# Surrogate-model predictions

With ML-r2SCAN meta-GGA, we obtain for the niobium nitride Nb4N3 in I4/mmm an elastic modulus c66 of 169 GPa.
With ML-r2SCAN meta-GGA, we obtain for the magnesium titanium oxide Mg2Ti3O8 in C2/m an elastic modulus c66 of 27 GPa.
Calculations on PrPt2Si2C in I4/mmm with ML-r2SCAN meta-GGA yield an elastic modulus c66 of 83 GPa.
With ML-r2SCAN meta-GGA, we obtain for La2Ge3RuGa4 in P-4m2 an elastic modulus c66 of 39 GPa.
Calculations on La2Pd3SiZn4 in P-4m2 with ML-r2SCAN meta-GGA yield an elastic modulus c66 of 8 GPa.
With ML-r2SCAN meta-GGA, we obtain for intermetallic TaPt9Ga2 in P4/mmm an elastic modulus c66 of 110 GPa.
With ML-r²SCAN+U, we obtain for the silver iron oxide AgFe6O15 in P1 an elastic modulus c66 of 55 GPa.
Calculations on Sc2La2TaO2Zn in P-4m2 with ML-r2SCAN meta-GGA yield an elastic modulus c66 of 52 GPa.
Calculations on intermetallic SrMgCuAl2 in I-4m2 with ML-r2SCAN meta-GGA yield an elastic modulus c66 of 28 GPa.
With ML-r²SCAN+U, we obtain for BeMnGe2O6 in Cc an elastic modulus c66 of 57 GPa.
With ML-r2SCAN meta-GGA, we obtain for Cu3Ge4 in C2/m an elastic modulus c66 of 40 GPa.
Calculations on the yttrium palladium iridium phosphide Y2PdIr3P4 in P-4m2 with ML-r2SCAN meta-GGA yield an elastic modulus c66 of 43 GPa.
With ML-r2SCAN meta-GGA, we obtain for intermetallic Ca2ScFe6Ga6 in I4/mmm an elastic modulus c66 of 46 GPa.
With ML-r2SCAN meta-GGA, we obtain for the magnesium manganese nitride Mg3Mn2N4 in Pmmn an elastic modulus c66 of 80 GPa.
With ML-r2SCAN meta-GGA, we obtain for intermetallic La4PtSr3 in P4/mmm an elastic modulus c66 of 13 GPa.
With ML-r2SCAN meta-GGA, we obtain for intermetallic Ca2Pt2Zn in Immm an elastic modulus c66 of 50 GPa.
With ML-r2SCAN meta-GGA, we obtain for intermetallic Nb2VPd in P4/mmm an elastic modulus c66 of 55 GPa.
With ML-r2SCAN meta-GGA, we obtain for La2IrSrNb2O2 in P-4m2 an elastic modulus c66 of 52 GPa.
Calculations on intermetallic TiZn10Cu2Pd18 in P4/mmm with ML-r2SCAN meta-GGA yield an elastic modulus c66 of 63 GPa.
With ML-r2SCAN meta-GGA, we obtain for the hafnium tantalum niobium carbide HfTa7Nb8C16 in P-1 an elastic modulus c66 of 210 GPa.
With ML-r2SCAN meta-GGA, we obtain for V8Pt in I4/mmm an elastic modulus c66 of 60 GPa.
With ML-r2SCAN meta-GGA, we obtain for the strontium gold silver arsenide Sr2Au3AgAs4 in P-4m2 an elastic modulus c66 of 21 GPa.
With ML-r2SCAN meta-GGA, we obtain for the lanthanum strontium tin germanide La3Sr2Sn2Ge4 in Immm an elastic modulus c66 of 40 GPa.
With ML-r2SCAN meta-GGA, we obtain for intermetallic AlNi3Zn2 in P4/mmm an elastic modulus c66 of 107 GPa.
Calculations on Zr5TaNi6 in Amm2 with ML-r2SCAN meta-GGA yield an elastic modulus c66 of 61 GPa.
Calculations on Ca4Cu3Mo3Pd20Au2 in P4/mmm with ML-r2SCAN meta-GGA yield an elastic modulus c66 of 60 GPa.
Calculations on intermetallic YAl2Rh3 in P4/mmm with ML-r2SCAN meta-GGA yield an elastic modulus c66 of 80 GPa.
With ML-r2SCAN meta-GGA, we obtain for the calcium indium germanide Ca2In3Ge2 in C2/m an elastic modulus c66 of 25 GPa.
With ML-r2SCAN meta-GGA, we obtain for intermetallic Ca2CuAu3Pd4 in P-4m2 an elastic modulus c66 of 34 GPa.
Calculations on intermetallic BaPtAgSn2 in I4mm with ML-r2SCAN meta-GGA yield an elastic modulus c66 of 21 GPa.
With ML-r2SCAN meta-GGA, we obtain for digallium monoxide in P21/c an elastic modulus c66 of 32 GPa.
With ML-r2SCAN meta-GGA, we obtain for Rb4(AsO4)(OH) in Pnma an elastic modulus c66 of 15 GPa.